# ML estimates for possibly hypothetical materials

With ML-DFT (r2SCAN), we obtain for Os3Pd on amorphous HfO2 with 7 O/nm² between them (remark: a learned potential made the glass; this method failed a lab check) a metal gate effective work function of 5.6 eV.
With ML-DFT (r2SCAN), we obtain for AlMnZnS<sub>4</sub> in Imma a predicted electronic band gap of 0.0 eV.
Calculations on the (-111) face of FeCu<sub>2</sub>AsO<sub>6</sub> in P1 (from the bulk band edges) with ML-hybrid DFT (HSE06) yield an ionization energy of 7.5 eV.
With ML-r2SCAN+rVV10 with HSE06 band edges, we obtain for Nb<sub>3</sub>Si(100) (P4<sub>2</sub>/n) deposited on NaCl(100) (Fm-3m) (remark: this method failed a lab check) a Schottky barrier to the conduction band of 1.5 eV.